formula & method & remark & Young's modulus [GPa] \\
\hline
amorphous 56.1TiO$_2$–15.8Al$_2$O$_3$–15.1Ta$_2$O$_5$–12.9Bi$_2$O$_3$ (mol%) & ML-r2SCAN+rVV10 & a learned potential made the glass & 100 \\
amorphous 56La$_2$O$_3$–44B$_2$O$_3$ (mol%) & ML-r2SCAN+rVV10 & a learned potential made the glass & 73 \\
amorphous Ge$_{26}$Si$_{13}$S$_{57}$Te$_4$ & ML-r2SCAN+rVV10 & a learned potential made the glass & 19.0 \\
amorphous Mo$_{78}$B$_{12}$Ni$_{10}$ & ML-r2SCAN & a learned potential made the glass; the modulus is about 15% above a fully relaxed glass's & 187 \\
amorphous Co35Ta35P30 & ML-r2SCAN & a learned potential made the glass; the modulus is about 15% above a fully relaxed glass's & 197 \\
amorphous 79.8TeO$_2$–8.4Ta$_2$O$_5$–3.9Sc$_2$O$_3$–7.9WO$_3$ (mol%) & ML-r2SCAN+rVV10 & a learned potential made the glass & 54 \\
amorphous 41.2Al$_2$O$_3$–29.4CaO–23.5MgO–5.9B$_2$O$_3$ (mol%) & ML-r2SCAN+rVV10 & a learned potential made the glass & 106 \\
amorphous 68.6MgO–16.3Al$_2$O$_3$–8.1ZrO$_2$–7SiO$_2$ (mol%) & ML-r2SCAN+rVV10 & a learned potential made the glass & 128 \\
amorphous 24.3Ta$_2$O$_5$–36.8HfO$_2$–31.6ZrO$_2$–7.2La$_2$O$_3$ (mol%) & ML-r2SCAN+rVV10 & a learned potential made the glass & 115 \\
amorphous 35.1B$_2$O$_3$–41.9ZnO–23TiO$_2$ (mol%) & ML-r2SCAN+rVV10 & a learned potential made the glass & 71 \\
amorphous Mo$_{36}$Zr$_{26}$B$_{24}$C$_{14}$ (density 2.865 g/cm³) & ML-r2SCAN+rVV10 & a learned potential made the glass & 259 \\
amorphous Mg28Ga34Se38 & ML-r2SCAN+rVV10 & a learned potential made the glass & 54 \\
amorphous B43Te35Co22 oxide & ML-r2SCAN+rVV10 & a learned potential made the glass & 48.4 \\
amorphous Ga47Se30Sn23 oxide & ML-r2SCAN+rVV10 & a learned potential made the glass & 81 \\
amorphous Fe84B10Nb6 & ML-r2SCAN & a learned potential made the glass; the modulus is about 15% above a fully relaxed glass's & 151 \\
amorphous Ba45Ge29Ta19Al7 oxide & ML-r2SCAN+rVV10 & a learned potential made the glass & 54 \\
amorphous Sb$_{13}$Se$_{67}$Te$_{20}$ & ML-r2SCAN+rVV10 & a learned potential made the glass & 16.3 \\
amorphous Sn$_{30}$Se$_{70}$ & ML-r2SCAN+rVV10 & a learned potential made the glass & 21.3 \\
amorphous Ga$_9$In$_4$Se$_{26}$As$_{61}$ & ML-r2SCAN+rVV10 & a learned potential made the glass & 28.3 \\
amorphous Si$_{76}$B$_{17}$Zr$_7$ & ML-r2SCAN & a learned potential made the glass; the modulus is about 15% above a fully relaxed glass's & 105 \\
amorphous Si96Co4 oxide & ML-r2SCAN+rVV10 & a learned potential made the glass & 68 \\
amorphous Ga10Se90 & ML-r2SCAN+rVV10 & a learned potential made the glass & 14.5 \\
amorphous Ge43As34Te23 & ML-r2SCAN+rVV10 & a learned potential made the glass & 38.4 \\
amorphous Fe$_{79}$Ga$_{10}$P$_{11}$ & ML-r2SCAN & a learned potential made the glass; the modulus is about 15% above a fully relaxed glass's & 137 \\